{"compound": "Mg5GaAgTe4Se3", "space_group": "R-3", "system": "(01-12) face", "method": "ML-r²SCAN+rVV10", "IP [eV]": 5.51}
{"compound": "magnesium silicon phosphide", "space_group": "P41212", "system": "Sb-on-Si substitution", "method": "ML-r²SCAN+rVV10 with HSE06 band edges", "remark": "further charges may be stable", "acceptor level (0/−1) above Ev [eV]": 1.85}
{"compound": "cubic Al (111)/orthorhombic Ba3P4 (010) stack", "method": "ML-r²SCAN+rVV10 with HSE06 band edges", "remark": "this method failed a lab check", "electron barrier height [eV]": 0.45}
{"compound": "palladium", "system": "Ge in dilute solid solution", "method": "ML-r²SCAN", "enthalpy of dissolution of the solute from its elemental form [eV]": -1.45}
{"compound": "amorphous 75HfO2–12.5Nb2O5–8.8La2O3–3.8Y2O3 (mol%)", "method": "ML-r²SCAN+rVV10", "remark": "a learned potential made the glass", "density [g/cm3]": 7.72}
{"compound": "amorphous Ge46S34W20", "method": "ML-r²SCAN+rVV10", "remark": "a learned potential made the glass", "density [g/cm3]": 6.11}
{"compound": "palladium diphosphide", "space_group": "C2/c", "system": "(021) face", "method": "ML-r²SCAN+rVV10", "surface energy σ [J/m^2]": 1.50}
{"compound": "cadmium selenide", "space_group": "P63mc", "system": "Ga-on-Cd substitution", "method": "ML-HSE", "remark": "further charges may be stable", "donor level (+1/0) above Ev [eV]": 1.58}
{"compound": "ordered Si0.6Ge0.4", "space_group": "P6122", "system": "(0001) face", "method": "ML-r²SCAN+rVV10", "IP [eV]": 4.91}
{"compound": "Ti4MoGa3", "space_group": "I4/mmm", "method": "ML-r²SCAN", "incompressibility [GPa]": 143}
{"compound": "interface of Sr0.5Ba0.5TiO3 with Ca0.5Ba0.5TiO3, strained to LSAT (001)", "method": "an ML model of a dielectric-dependent hybrid+SOC", "remark": "this method failed a lab check", "valence band offset Ev(Ba0.5Sr0.5TiO3) − Ev(Ba0.5Ca0.5TiO3) [eV]": 0.10}
{"compound": "cubic FeRh (110)/monoclinic La2SiO5 (010) stack", "method": "ML-r²SCAN+rVV10 with HSE06 band edges", "remark": "this method failed a lab check", "electron barrier height [eV]": 2.61}
{"compound": "Na3Co(CN)6", "space_group": "P-421c", "method": "ML-HSE", "high-frequency relative permittivity": 2.28}
{"compound": "K2Ba6Ca9Al3 intermetallic", "space_group": "I-4", "method": "ML-r²SCAN", "rigidity modulus [GPa]": 7.1}
{"compound": "Ba2Sr3In6", "space_group": "P-6m2", "method": "ML-r²SCAN", "plasma frequency [eV]": 2.09}
{"compound": "NaGaGeAs2", "space_group": "R3m", "system": "As vacancy", "method": "ML-DD-RSH-CAM", "remark": "further charges may be stable", "donor level (+1/0) above Ev [eV]": 0.15}
{"compound": "KY2Ag3Se5 (potassium yttrium silver selenide)", "space_group": "Cmcm", "method": "ML-r²SCAN+rVV10", "estimated band gap [eV]": 1.47}
{"compound": "Zr2Sc7In intermetallic", "space_group": "I41md", "system": "(001) face", "method": "ML-r²SCAN", "surface energy σ [J/m^2]": 1.28}
{"compound": "Ho2V2CrNi2O12", "space_group": "C2/c", "method": "ML-r²SCAN+U", "incompressibility [GPa]": 152}
{"compound": "Pd2AuZn5 intermetallic", "space_group": "I4/mmm", "method": "ML-r²SCAN", "estimated band gap [eV]": 0.00}
{"compound": "Nd4CuAlAs2F2", "space_group": "P63/mmc", "system": "(0001) surface", "method": "ML-r²SCAN", "vacuum work function [eV]": 2.13}
{"compound": "amorphous SiO2/HfO2 with an oxide layer of 50% Be and 50% Ti", "method": "ML-r²SCAN", "remark": "a learned potential made the glass; this method failed a lab check; the HfO2 is largely crystalline", "ΔVth [V]": 0.030}
{"compound": "P-6m2 WN(10-10) on P63mc ZnO(0001)B, fit 2", "method": "ML-r²SCAN+rVV10 with HSE06 band edges", "remark": "this method failed a lab check", "electron barrier height [eV]": 0.12}
{"compound": "GaHfS2 (gallium hafnium sulfide)", "space_group": "P21/c", "method": "ML-r²SCAN", "E_form [eV atom⁻¹]": -1.25}